Machine-learning estimates

ML-HSE06 + SOC run on GaSb/InAs0.3125P0.6875 on In0.75Al0.25As(001) (remark: this method failed a lab check) finished: valence-band offset (GaSb minus InAs0.3125P0.6875) = 0.96 eV
ML-HSE06 + SOC run on In0.25Ga0.75As/Al0.875Ga0.125As0.625P0.375 on GaP(001) (remark: this method failed a lab check) finished: valence-band offset (In0.25Ga0.75As minus Al0.875Ga0.125As0.625P0.375) = 0.87 eV
ML-HSE06 + SOC run on Ga0.625Al0.375Sb–AlSb0.9375P0.0625 heterointerface (substrate: InAs(001)) (remark: this method failed a lab check) finished: valence-band offset (Al0.375Ga0.625Sb minus AlP0.0625Sb0.9375) = 0.34 eV
ML-HSE06 + SOC run on GaAs0.4375P0.5625/In0.125Al0.75Ga0.125As on GaAs(001) (remark: this method failed a lab check) finished: valence-band offset (GaAs0.4375P0.5625 minus In0.125Al0.75Ga0.125As) = 0.21 eV
ML-HSE06 + SOC run on In0.1875Al0.8125As0.6875Sb0.3125–Al0.75In0.25As heterointerface (substrate: GaAs(110)) (remark: this method failed a lab check) finished: valence-band offset (In0.1875Al0.8125As0.6875Sb0.3125 minus In0.25Al0.75As) = 0.52 eV
ML-HSE06 + SOC run on In0.4375Ga0.5625As0.3125P0.6875–In0.125Al0.875P0.5625Sb0.4375 heterointerface (substrate: AlP0.3125Sb0.6875(001)) (remark: this method failed a lab check) finished: valence-band offset (In0.4375Ga0.5625As0.3125P0.6875 minus In0.125Al0.875P0.5625Sb0.4375) = -0.01 eV
ML-HSE06 + SOC run on In0.6875Ga0.3125As0.75P0.25–Al0.4375In0.5625P heterointerface (substrate: In0.25Ga0.75As(001)) (remark: this method failed a lab check) finished: valence-band offset (In0.6875Ga0.3125As0.75P0.25 minus In0.5625Al0.4375P) = 0.68 eV
ML-HSE06 + SOC run on Si–Ge0.40625Si0.59375 heterointerface (substrate: GaP(001)) (remark: this method failed a lab check) finished: valence-band offset (Si minus Si0.59375Ge0.40625) = -0.41 eV
ML-HSE06 + SOC run on In0.5625Al0.125Ga0.3125As–In0.125Al0.875As0.4375Sb0.5625 heterointerface (substrate: InP(001)) (remark: this method failed a lab check) finished: valence-band offset (In0.5625Al0.125Ga0.3125As minus In0.125Al0.875As0.4375Sb0.5625) = -0.21 eV
ML-HSE06 + SOC run on In0.4375Al0.5625N0.8125Sb0.1875/In0.5625Al0.4375As0.125P0.875 on GaAs(001) (remark: this method failed a lab check) finished: valence-band offset (In0.4375Al0.5625N0.8125Sb0.1875 minus In0.5625Al0.4375As0.125P0.875) = 0.32 eV
ML-HSE06 + SOC run on In0.5Al0.375Ga0.125As–Al0.5Ga0.5As0.6875P0.3125 heterointerface (substrate: GaAs(001)) (remark: this method failed a lab check) finished: valence-band offset (In0.5Al0.375Ga0.125As minus Al0.5Ga0.5As0.6875P0.3125) = 0.34 eV
ML-HSE06 + SOC run on In0.25Ga0.75As0.25Sb0.75–Cd0.9375Mg0.0625S0.9375Te0.0625 heterointerface (substrate: GaSb(001)) (remark: this method failed a lab check) finished: valence-band offset (In0.25Ga0.75As0.25Sb0.75 minus Cd0.9375Mg0.0625S0.9375Te0.0625) = 1.50 eV
ML-HSE06 + SOC run on Ga0.9375Al0.0625Sb–AlSb0.3125As0.6875 heterointerface (substrate: In0.77Ga0.23P(110)) (remark: this method failed a lab check) finished: valence-band offset (Al0.0625Ga0.9375Sb minus AlAs0.6875Sb0.3125) = 1.14 eV
ML-HSE06 + SOC run on Al0.4375In0.5625As–AlAs0.125P0.4375Sb0.4375 heterointerface (substrate: InP(001)) (remark: this method failed a lab check) finished: valence-band offset (In0.5625Al0.4375As minus AlAs0.125P0.4375Sb0.4375) = -0.11 eV
ML-HSE06 + SOC run on Zn0.25Cd0.75Se/In0.5625Ga0.4375As on InP(001) (remark: this method failed a lab check) finished: valence-band offset (Zn0.25Cd0.75Se minus In0.5625Ga0.4375As) = -0.77 eV
ML-HSE06 + SOC run on Si0.15625Ge0.84375/Si0.75Ge0.25 on Si0.75Ge0.25(001) (remark: this method failed a lab check) finished: valence-band offset (Si0.15625Ge0.84375 minus Si0.75Ge0.25) = 0.62 eV
ML-HSE06 + SOC run on GaP0.125As0.875–MgS heterointerface (substrate: InP(001)) (remark: this method failed a lab check) finished: valence-band offset (GaAs0.875P0.125 minus MgS) = 2.38 eV
ML-HSE06 + SOC run on Al0.25In0.75As–AlSb heterointerface (substrate: InP(001)) (remark: this method failed a lab check) finished: valence-band offset (In0.75Al0.25As minus AlSb) = -0.54 eV
ML-HSE06 + SOC run on Zn0.3125Cd0.6875Se/InAs0.4375P0.5625 on GaSb(001) (remark: this method failed a lab check) finished: valence-band offset (Zn0.3125Cd0.6875Se minus InAs0.4375P0.5625) = -0.56 eV
ML-HSE06 + SOC run on Al0.8125In0.1875As–AlSb heterointerface (substrate: In0.875Al0.125As(001)) (remark: this method failed a lab check) finished: valence-band offset (In0.1875Al0.8125As minus AlSb) = -0.53 eV
ML-HSE06 + SOC run on CdTe0.0625Se0.9375–CdTe0.25Se0.75 heterointerface (substrate: GaSb(001)) (remark: this method failed a lab check) finished: valence-band offset (CdSe0.9375Te0.0625 minus CdSe0.75Te0.25) = -0.24 eV
ML-HSE06 + SOC run on Zn0.875Cd0.125O–Al0.9375In0.0625N heterointerface (substrate: GaN(0001)) (remark: this method failed a lab check) finished: valence-band offset (Cd0.125Zn0.875O minus In0.0625Al0.9375N) = 0.69 eV
ML-HSE06 + SOC run on Al0.3125Ga0.6875As/In0.25Al0.625Ga0.125As0.75P0.25 on GaAs(001) (remark: this method failed a lab check) finished: valence-band offset (Al0.3125Ga0.6875As minus In0.25Al0.625Ga0.125As0.75P0.25) = 0.22 eV
ML-HSE06 + SOC run on InAs/Al0.9375Ga0.0625Sb on In0.625Al0.375Sb(001) (remark: this method failed a lab check) finished: valence-band offset (InAs minus Al0.9375Ga0.0625Sb) = -0.04 eV
ML-HSE06 + SOC run on GaSb0.8125As0.1875–In0.6875Al0.3125As0.75Sb0.25 heterointerface (substrate: InAs(110)) (remark: this method failed a lab check) finished: valence-band offset (GaAs0.1875Sb0.8125 minus In0.6875Al0.3125As0.75Sb0.25) = 0.46 eV
ML-HSE06 + SOC run on In0.125Al0.1875Ga0.6875As–GaP heterointerface (substrate: GaAs(110)) (remark: this method failed a lab check) finished: valence-band offset (In0.125Al0.1875Ga0.6875As minus GaP) = 0.30 eV
ML-HSE06 + SOC run on AlP0.25As0.75–ZnSe0.875S0.125 heterointerface (substrate: GaAs(001)) (remark: this method failed a lab check) finished: valence-band offset (AlAs0.75P0.25 minus ZnS0.125Se0.875) = 0.41 eV
ML-HSE06 + SOC run on Zn0.5Mg0.5S/Si on Si0.9375Ge0.0625(001) (remark: this method failed a lab check) finished: valence-band offset (Zn0.5Mg0.5S minus Si) = -1.72 eV
ML-HSE06 + SOC run on Si0.75Ge0.15625Sn0.09375–Sn0.125Si0.875 heterointerface (substrate: Si0.375Ge0.625(001)) (remark: this method failed a lab check) finished: valence-band offset (Si0.75Ge0.15625Sn0.09375 minus Si0.875Sn0.125) = 0.04 eV
ML-HSE06 + SOC run on Cd0.875Zn0.125Se–InP heterointerface (substrate: Zn0.25Cd0.75Se(001)) (remark: this method failed a lab check) finished: valence-band offset (Zn0.125Cd0.875Se minus InP) = -0.38 eV
ML-HSE06 + SOC run on Ga0.625Al0.375Sb–MgS0.1875Se0.3125Te0.5 heterointerface (substrate: InAs(110)) (remark: this method failed a lab check) finished: valence-band offset (Al0.375Ga0.625Sb minus MgS0.1875Se0.3125Te0.5) = 1.80 eV
ML-HSE06 + SOC run on Ga0.625In0.375P–Ge0.875Si0.125 heterointerface (substrate: GaAs(001)) (remark: this method failed a lab check) finished: valence-band offset (In0.375Ga0.625P minus Si0.125Ge0.875) = -0.87 eV